Estimates for ideal, clean interfaces

When an orthorhombic MgGeN2(010)/orthorhombic LaFeO3(100) stack is calculated with estimated r2SCAN+rVV10, the work of separation is 1.71 J/m².
When a tetragonal Ta2Ni(110)/face-centered cubic Ni(110) stack is calculated with estimated r2SCAN+rVV10, the work of separation is 5.42 J/m².
When a cubic Ge(111)/tetragonal K2PdCl4(100) stack is calculated with estimated r2SCAN+rVV10, the work of separation is 0.28 J/m².
We ran estimated r2SCAN+rVV10 on an α-Pt2Si(101)/rutile RuO2(101) stack and found that its work of separation is 1.43 J/m².
When I4/mmm ZrAl3(001) on I41/amd YSi2(001) is calculated with estimated r2SCAN+rVV10, the work of separation is 3.19 J/m².
We ran estimated r2SCAN+rVV10 on Fm-3m LuN(100) on Fm-3m NaBr(100) and found that its work of separation is 0.37 J/m².
We ran estimated r2SCAN+rVV10 on an α-Ta(100)/tetragonal AgAlSe2(101) stack (remark: this method failed a lab check: work of separation) and found that its work of separation is 2.59 J/m².
We ran estimated r2SCAN+rVV10 on a hcp Er(0001)/cubic MgAu(110) stack and found that its work of separation is 2.42 J/m².